Estimated by a model fitted to DFT

Calculations on a tetragonal MoB(001)/orthorhombic Ag3Sn(100) junction with ML-predicted r²SCAN+rVV10 yield an ideal work of separation (W_sep) of 2.23 J/m^2.
With ML-predicted r²SCAN+rVV10, we obtain for Pnma Pt3Ge2(100) on Pm-3n Mo3Ge(110) an ideal work of separation (W_sep) of 4.15 J/m^2.
With ML-predicted r²SCAN+rVV10, we obtain for Pn-3m SiC2N4(100) on Fm-3m NaF(100) an ideal work of separation (W_sep) of 0.17 J/m^2.
Calculations on an orthorhombic RuB2(100)/β-DyH2(111) junction with ML-predicted r²SCAN+rVV10 yield an ideal work of separation (W_sep) of 2.62 J/m^2.